Rough figures, taken from calculations and perturbed at random

approximate HSE06 predicts that the Li-Y pair (LiAl–YAl) in wurtzite aluminum nitride (remark: the host may rearrange around Li_Al–Y_Al(+1)) has an E_bind (Li_Al^{+} + Y_Al^{0} → (Li_Al-Y_Al)^{+}, positive means attraction) of 1.41 eV.

approximate HSE06 predicts that the Mg-N pair (MgZn–NO) in zincite (zinc(II) oxide) has an E_bind (Mg_Zn^{0} + N_O^{-} → (Mg_Zn-N_O)^{-}, positive means attraction) of 0.05 eV.